Machine-learning estimates, not calculations

| Formula | Theory | Remark | Result |
|---|---|---|---|
| B2 PrHg(110)/cubic BaTe(100) stack | ML-predicted r²SCAN+rVV10 | this method failed a lab check: work of separation | ideal work of separation (W<sub>sep</sub>) 0.69 J/m^2 |
| cubic ScS(100)/orthorhombic CaSnO<sub>3</sub>(010) stack | ML-predicted r²SCAN+rVV10 | this method failed a lab check: work of separation | ideal work of separation (W<sub>sep</sub>) 2.38 J/m^2 |
| hexagonal HfB<sub>2</sub>(10-11)/tetragonal CdZnTe<sub>2</sub>(112) [zincblende (110)] stack | ML-predicted r²SCAN+rVV10 | this method failed a lab check: work of separation | ideal work of separation (W<sub>sep</sub>) 1.33 J/m^2 |
| P4/mmm SrNb4O6(001) on Cmcm CaAg(111) | ML-predicted r²SCAN+rVV10 | - | ideal work of separation (W<sub>sep</sub>) 1.91 J/m^2 |
| hexagonal Be(0001)/rhombohedral B<sub>6</sub>As(10-11) stack | ML-predicted r²SCAN+rVV10 | this method failed a lab check: work of separation | ideal work of separation (W<sub>sep</sub>) 2.1 J/m^2 |
| hexagonal LaZn<sub>5</sub>(10-10)/cubic NaBr(100) stack | ML-predicted r²SCAN+rVV10 | this method failed a lab check: work of separation | ideal work of separation (W<sub>sep</sub>) 0.61 J/m^2 |
| face-centered cubic Au(111)/cubic ZnGa<sub>2</sub>O<sub>4</sub>(111) stack | ML-predicted r²SCAN+rVV10 | this method failed a lab check: work of separation | ideal work of separation (W<sub>sep</sub>) 1.74 J/m^2 |
| trigonal Ta<sub>2</sub>C(01-11)/orthorhombic TiSi(001) stack | ML-predicted r²SCAN+rVV10 | - | ideal work of separation (W<sub>sep</sub>) 3.11 J/m^2 |
| R-3m LiCoO2(10-14) on F-43m HfPdSn(100) | ML-predicted r²SCAN+rVV10 | - | ideal work of separation (W<sub>sep</sub>) 1.47 J/m^2 |
| Cmcm CaAg(001) on R-3m Bi2Te2Se(0001) | ML-predicted r²SCAN+rVV10 | this method failed a lab check: work of separation | ideal work of separation (W<sub>sep</sub>) 1.28 J/m^2 |
| TiO<sub>2</sub>(110) (P4<sub>2</sub>/mnm)/cubic KHgF<sub>3</sub>(110) stack | ML-predicted r²SCAN+rVV10 | - | ideal work of separation (W<sub>sep</sub>) 1.31 J/m^2 |
| orthorhombic RuB<sub>2</sub>(100)/hexagonal Co(0001) stack | ML-predicted r²SCAN+rVV10 | - | ideal work of separation (W<sub>sep</sub>) 4.57 J/m^2 |
| tetragonal NbRu(110)/NaCl-type NdS(100) stack | ML-predicted r²SCAN+rVV10 | - | ideal work of separation (W<sub>sep</sub>) 2.13 J/m^2 |
| interface between Ba(110) and Pd<sub>2</sub>Si(10−11) | ML-predicted r²SCAN+rVV10 | this method has passed no lab check, and failed one on pairs that react | separation work 2.24 J/m^2 |
| Pm-3m MgAu(111) on I-42d CuInS2(110) | ML-predicted r²SCAN+rVV10 | this method failed a lab check: work of separation | ideal work of separation (W<sub>sep</sub>) 1.31 J/m^2 |
| face-centered cubic Au(111)/orthorhombic SrCO<sub>3</sub>(001) stack | ML-predicted r²SCAN+rVV10 | this method failed a lab check: work of separation | ideal work of separation (W<sub>sep</sub>) 0.49 J/m^2 |